ML-DFT (r2SCAN) predicts that amorphous B54Te33Nb13 oxide (remark: a learned potential made the glass) has a static dielectric constant of 11.8.

ML-DFT (r2SCAN) predicts that amorphous Si34.6Ca10.9O3.3N51.2 (remark: a learned potential made the glass) has a static dielectric constant of 10.5.

ML-DFT (r2SCAN) predicts that amorphous Al17.2Si13.3Ca8.6O60.9 (remark: a learned potential made the glass) has a static dielectric constant of 7.5.

ML-DFT (r2SCAN) gives amorphous Zr31.3Ca3.1O65.6 (remark: a learned potential made the glass) a static dielectric constant of 23.1.

ML-DFT (r2SCAN) gives amorphous gallium-germanium-tellurium-selenium (15 at.% Ga, 23 at.% Ge, 11 at.% Te and 51 at.% Se) (remark: a learned potential made the glass) a static dielectric constant of 13.6.

ML-DFT (r2SCAN) gives amorphous silicon-antimony-selenium (20 at.% Si, 7 at.% Sb and 73 at.% Se) (remark: a learned potential made the glass) a static dielectric constant of 8.2.

ML-DFT (r2SCAN) gives amorphous Hf79Ge15Nb6 oxide (remark: a learned potential made the glass) a static dielectric constant of 17.5.

ML-DFT (r2SCAN) gives amorphous Al79La21 oxide (remark: a learned potential made the glass) a static dielectric constant of 12.1.

ML-DFT (r2SCAN) predicts that amorphous Si36.7Al3.6O21.5N38.2 (remark: a learned potential made the glass) has a static dielectric constant of 7.26.

ML-DFT (r2SCAN) predicts that amorphous Fe74Ge26 oxynitride with 68% N (remark: a learned potential made the glass) has a static dielectric constant of 15.9.

ML-DFT (r2SCAN) predicts that amorphous La28.5Zr13.4O34.8N23.2 (remark: a learned potential made the glass) has a static dielectric constant of 27.7.

ML-DFT (r2SCAN) gives amorphous Hf15.4Nb8.6Ta6.8O69.2 (remark: a learned potential made the glass) a static dielectric constant of 19.4.

ML-DFT (r2SCAN) predicts that amorphous Ni61Ti39 oxide (remark: a learned potential made the glass) has a static dielectric constant of 19.6.

ML-DFT (r2SCAN) predicts that amorphous Hf14.9Mg11.9Zr10.4O62.7 (remark: a learned potential made the glass) has a static dielectric constant of 18.6.

ML-DFT (r2SCAN) gives amorphous In18.8Y11.1Sn8.4O61.7 (remark: a learned potential made the glass) a static dielectric constant of 16.6.

ML-DFT (r2SCAN) gives amorphous Te26.7Si5.3Hf1.3O66.7 (remark: a learned potential made the glass) a static dielectric constant of 18.0.

ML-DFT (r2SCAN) predicts that amorphous zirconium-carbon (81 at.% Zr and 19 at.% C, density 2.199 g/cm³) (remark: a learned potential made the glass) has a static dielectric constant of 17.3.

ML-DFT (r2SCAN) predicts that amorphous germanium-silicon-selenium (27 at.% Ge, 42 at.% Si and 31 at.% Se) (remark: a learned potential made the glass) has a static dielectric constant of 13.7.

ML-DFT (r2SCAN) gives amorphous Sc19Si17.5O63.5 (remark: a learned potential made the glass) a static dielectric constant of 10.2.

ML-DFT (r2SCAN) gives amorphous tin-germanium-tellurium (9 at.% Sn, 38 at.% Ge and 53 at.% Te) (remark: a learned potential made the glass) a static dielectric constant of 35.8.

ML-DFT (r2SCAN) predicts that amorphous Sb16Ti18Te66 (remark: a learned potential made the glass) has a static dielectric constant of 33.5.

ML-DFT (r2SCAN) gives amorphous indium-germanium-arsenic-sulfur (27 at.% In, 12 at.% Ge, 12 at.% As and 49 at.% S) (remark: a learned potential made the glass) a static dielectric constant of 16.5.

ML-DFT (r2SCAN) gives amorphous W63Pt37 oxide (remark: a learned potential made the glass) a static dielectric constant of 12.2.

ML-DFT (r2SCAN) gives amorphous Sr76B15Al9 oxide (remark: a learned potential made the glass) a static dielectric constant of 12.3.